Output of a DFT surrogate (not first-principles results).

[ML-r2SCAN+rVV10] P42/mnm CoGa3(001) on P-3m1 SrZn2P2(0001) (remark: this method failed a lab check): separation work = 1.56 J/m2
[ML-r2SCAN+rVV10] I4/mmm Ba2PbO4(001) on R3m InSe(0001) (remark: this method failed a lab check): separation work = 0.30 J/m2
[ML-r2SCAN+rVV10] rock-salt MgO(100)/cubic CoSi(100) (remark: this method failed a lab check): separation work = 1.24 J/m2
[ML-r2SCAN+rVV10] P63/mmc Ho(10-10) on Fm-3m NaCl(110), fit 3 (remark: this method failed a lab check): separation work = 0.69 J/m2